formula, space group, system, method, remark, result
CaLiAs3O9, No. 2, -, ML-DFT (r2SCAN), -, electronic contribution to the dielectric constant 3.00
TaNbO5, No. 2, -, ML-DFT (r2SCAN), -, shear modulus G 70 GPa
FeCsBrS, No. 46, -, ML-r2SCAN+rVV10, -, mh 10.9 m_0
Rb2SnSbPt2, No. 59, -, ML-hybrid DFT (HSE06), -, estimated band gap Eg 0.00 eV
CoSrAsH(118) surface, No. 129, -, ML-DFT (r2SCAN), -, meta-GGA (r2SCAN) adsorption energy for *H -0.16 eV
In0.75Ga0.25As/In0.25Al0.375Ga0.375As0.375P0.625 on AlAs0.875P0.125(001), -, -, ML-HSE06 + SOC, this method failed a lab check, valence band step from In0.25Al0.375Ga0.375As0.375P0.625 to In0.75Ga0.25As 0.72 eV
Pt3OsZr4O16, No. 65, "V_O⁰, O-rich", ML-DFT (r2SCAN), -, formation energy 3.19 eV
GaPd5Sr6, No. 65, -, ML-DFT (r2SCAN), -, shear modulus G 18.5 GPa
La2Pd4InGa, P-42m, -, ML-DFT (r2SCAN), -, shear modulus G 20.2 GPa
C6H4CuN5, No. 5, -, ML-r2SCAN+rVV10, -, estimated band gap Eg 1.71 eV
Hf4BC, P-31m, -, ML-optB86b-vdW, -, estimated band gap Eg 0.00 eV
glassy Si0.69Sr0.31O1.69, -, -, an ML model of a learned potential, -, volumetric mass density 3.01 g/cc